Calculated results with some random noise added

A nearest-neighbor pair of a H_i interstitial and a B_Si substitution in sinoite (Si2N2O) was studied in approximate HSE06 (remark: B_Si–H_i(-2) is lower with its parts further apart), where its binding energy (positive if they attract) (B_Si(-1) + H_i(-1) → B_Si–H_i(-2)) equals -0.85 eV.
Within approximate HSE06, a single C atom replacing O in the first coordination shell of the O monovacancy in monoclinic HfO2 is found to have a binding energy for C_O(+2) + v_O(+2) → C_O–v_O(+4) of 0.18 eV.
The Ga_As-S_As complex in zinc-blende GaAs was studied in approximate HSE06, where its binding energy (positive if they attract) (Ga_As(-1) + S_As(+1) → Ga_As–S_As(0)) equals 0.72 eV.
Within approximate HSE06, B on Si's site next to Se on Si's site in diamond cubic Si (Fd-3m) is found to have a binding energy of the complex formed via B_Si(-1) + Se_Si(+2) → B_Si–Se_Si(+1) of 0.74 eV.
C at a site normally held by Ga and Ca occupying one Ga site on neighbouring sites in hexagonal GaN was studied in approximate HSE06, where its binding energy (positive if they attract) (Fermi level at the valence band's top) equals 1.87 eV.
Within approximate HSE06, substitutional F on the O site with the V_La defect as its nearest neighbour in rhombohedral perovskite LaAlO3 is found to have a binding energy of the complex formed via F_O(+1) + v_La(-3) → F_O–v_La(-2) of 0.86 eV.
Within approximate HSE06, Sc on Zr's site next to Ta on Zr's site in m-ZrO2 is found to have a neutral binding energy of 4.44 eV.
Within approximate HSE06, a single F atom replacing O and one Al atom in place of a host La atom on neighbouring sites in hexagonal La2O3 (remark: a level of F_O(0) may be missing) is found to have a binding energy with pair and constituents neutral of 1.26 eV.
Within approximate HSE06, a complex of Ge substituting for Si and interstitial H in β-Si3N4 (P63/m) is found to have a defect-pair binding energy for Ge_Si(0) + H_i(-1) → Ge_Si–H_i(-1) of 0.3 eV.
Within approximate HSE06, the nearest-neighbour pair of Mg occupying one Ga site and one H atom in an interstitial position in β-Ga2O3 is found to have a binding energy of the complex formed via Mg_Ga(-1) + H_i(+1) → Mg_Ga–H_i(0) of 0.49 eV.
Within approximate HSE06, the first-neighbour pair formed by a single Ti atom replacing Al and one Y atom in place of a host Al atom in alpha-Al2O3 (R-3c) is found to have a stabilization energy of the pair in Ti_Al(+1) + Y_Al(+1) → Ti_Al–Y_Al(+2) of 0 eV.
An empty O lattice site immediately neighbouring the N_O substitutional defect in zircon-type HfSiO4 was studied in approximate HSE06 (remark: the host may rearrange around N_O–v_O(+6); N_O–v_O(+6) may not be converged), where its association energy for N_O(+4) + v_O(+2) → N_O–v_O(+6) equals -1.22 eV.
Within approximate HSE06, the B_Ge-F_i complex in germanium is found to have a binding energy (positive if they attract) (B_Ge(-1) + F_i(+1) → B_Ge–F_i(0)) of 0.89 eV.
Substitutional aluminum on the germanium sublattice next to an antimony atom occupying a germanium site in rutile GeO2 was studied in approximate HSE06, where its binding energy at E_F = the valence band's top equals 0.1 eV.
Within approximate HSE06, S on C's site next to a vacancy of Si in 4H-SiC (P63mc) (remark: S_C–v_Si can rearrange into a lower defect; v_Si can rearrange into a lower defect) is found to have a binding energy (positive if they attract) (S_C(+1) + v_Si(-2) → S_C–v_Si(-1)) of 4.99 eV.
Within approximate HSE06, one Mg atom in place of a host Si atom and one S atom in place of a host O atom on neighbouring sites in alpha-quartz SiO2 (P3221) is found to have a binding energy associated with Mg_Si(-2) + S_O(0) → Mg_Si–S_O(-2) of 0.88 eV.
A V_O vacancy next to a H_i interstitial in anatase TiO2 was studied in approximate HSE06 (remark: the atom fills the vacancy), where its neutral binding energy equals 0.51 eV.
As on Si's site next to Sn on Ge's site in zinc-blende SiGe (F-43m) (an ordered alloy) was studied in approximate HSE06 (remark: As_Si–Sn_Ge(+1) can rearrange into a lower defect; Sn_Ge(0) can rearrange into a lower defect), where its fixed-charge binding energy (q = +1) equals 0.34 eV.
The first-neighbour pair formed by substitutional Re on the Mo site and the F_S substitutional defect in bulk 2H-MoS2 was studied in approximate HSE06 (remark: the donor level of Re_Mo is probably too deep), where its binding energy (positive if they attract) (Fermi level at the conduction band's bottom) equals 0.54 eV.
Cu in place of one Zn atom next to N on the O site in wurtzite ZnO was studied in approximate HSE06, where its binding energy (positive if they attract) (Cu_Zn(0) + N_O(-1) → Cu_Zn–N_O(-1)) equals 0.55 eV.
Si at a site normally held by Y next to Zr substituting for Y in cubic Y2O3 was studied in approximate HSE06, where its neutral-state association energy equals 0.94 eV.
Substitutional Ga on the Mg site immediately neighbouring an empty O lattice site in periclase (MgO) was studied in approximate HSE06, where its binding energy of the neutral pair equals 1.33 eV.
Within approximate HSE06, the Ca vacancy beside a La_Ca substitution in fluorite CaF2 (remark: the host may rearrange around La_Ca–v_Ca(+1); the host may rearrange around v_Ca(0)) is found to have a binding energy associated with La_Ca(+1) + v_Ca(0) → La_Ca–v_Ca(+1) of 0.52 eV.
A nearest-neighbor pair of substitutional La on the Zr sublattice and La on the Hf site in HfZrO4 (Pc) (an ordered alloy) was studied in approximate HSE06, where its binding energy at E_F = mid-gap equals -0.36 eV.
A single H interstitial in the first coordination shell of Y at a site normally held by Sn in α-SnO was studied in approximate HSE06, where its binding energy evaluated at the valence band's top equals 0.13 eV.
C substituting for N and a vacant N site on neighbouring sites in wurtzite AlN was studied in approximate HSE06, where its energy lowering upon pairing, C_N(-1) + v_N(-1) → C_N–v_N(-2) equals 0.17 eV.